Estimates, from a fitted model

# ML-estimated band gap [eV]; ML-estimated formation enthalpy [eV per atom]; ML-estimated total thermal conductivity [W/m·K]; ML-estimated Youngs modulus [gigapascals]
Ba4Si3S9Cl2, 3.8 -1.83 0.9 40.2
AgCsTe3Ti, 0.26 -0.79 0.38 31.2
LiCdPS4, 3.3 -0.78 1.7 40.4
Rb2InAgBr6, 2.4 -1.35 0.54 24.8
CsGeAsS5, 2.6 -0.63 1.0 25.9
RbAgBr1.2Cl0.8 (space group No. 63), 3.4 -1.34 0.39 21.0
Sr2Sm3Al3Se2O17, 4.8 -2.91 1.8 161
MnTl4Ga2GeS7, 2.2 -0.66 0.55 33.2
MgTa2Ni3O9 (space group No. 164), 3.4 -2.38 3.7 224
RbLaTeS, 3.0 -1.91 1.6 47.6
Fe3Ag3SO8, 2.2 -1.26 1.6 83
Sn0.1Pb0.9Se0.9S0.1, 0.16 -0.48 1.0 66
Rb2SrNb2Se11, 1.5 -0.95 0.60 27.6
Sr2HoSbO6, 4.1 -3.04 2.8 189
Sr2Ni0.9Ba0.1TeO6, 3.8 -2.30 2.4 126
Er1.96Tm0.04CdO4, 4.1 -3.18 3.2 140
SiS1.48Se0.52, 3.0 -0.79 4.7 20.3
NaBiSe1.99S0.01, 0.61 -0.72 0.73 52
ordered K0.5Li0.5S, 2.3 -1.14 1.5 31.0
HgH4N2, 3.1 -0.02 2.5 27.9
In0.95Ga0.05P, 1.4 -0.35 23 86
K2Ag3Bi3S7, 1.2 -0.50 0.52 43.6
Ba4Se11, 1.6 -1.26 1.0 50
Be3O2, 3.6 -2.22 32 286